Estimates, from a fitted model

ML-estimated Debye temperature [K]
NiRbSb [P4/nmm, #129] | 163
Ga₁₅Ru₂Pd₁₅ | 302
Ru₆Cr₆C | 459
MoTa₂Ti | 293
PrGe2Si2 | 321
Ni₅Al₂Gd | 378
Tm0.5Ho0.5AgSn | 266
auric iodide (AuI₃) | 104
Cu5Ni8 | 412
W₂Co₂C | 401
NbCo₂S | 347
Ir₂Mn₂O₇ | 445
GdIn₁₂Ru₄ | 242
Sn₄C [I4₁/acd, #142] | 223
LaSi₂In₄Rh | 256
C₁₂H₁₆AuSe₈ | 193